ML estimates for possibly hypothetical materials (not calculations).

ML-HSE06 + spin-orbit coupling run on interface of In0.0625Ga0.9375As with In0.9375Al0.0625As0.6875Sb0.3125, pseudomorphic on GaSb(001) (remark: this method failed a lab check) finished: conduction band offset (In0.9375Al0.0625As0.6875Sb0.3125 relative to In0.0625Ga0.9375As) = 0.05 eV
ML-HSE06 on a learned potential's paths run on CaO2 [Pa-3], V(Ca) migration, ion charge: 2, path: the easiest finished: migration energy barrier = 1.29 eV
an ML model of a dielectric-dependent hybrid + spin-orbit coupling run on β-Al0.5In0.25Ga1.25O3/β-AlIn0.25Ga0.75O3 on β-Al0.25Ga1.75O3(010) (remark: this method failed a lab check) finished: conduction band offset (β-AlIn0.25Ga0.75O3 relative to β-Al0.5In0.25Ga1.25O3) = 0.40 eV
ML-r²SCAN+rVV10 with HSE06 band edges run on monolayer WSSe (Se side down) on a Cu3Au(111) electrode (remark: this method failed a lab check) finished: n-type SBH = 0.91 eV
ML-r2SCAN meta-GGA run on Ca2DyTaO6 [P21/c] finished: static dielectric constant = 32.0
ML-r2SCAN meta-GGA run on CsBaCa2GeAs [P4/nmm] finished: G = 13.9 GPa
ML-DD-RSH-CAM run on LiCu6In3Hf2O12 [P-31m], hafnium-on-lithium antisite (remark: further charges may be stable) finished: transition level ε(0/−1) measured from the VBM = 3.25 eV
ML-r²SCAN+rVV10 run on TiN(001) on Ti2N(110) (anti-rutile structure) (remark: this method failed a lab check) finished: reversible work per unit area to separate the interface into two free surfaces = 2.55 J/m^2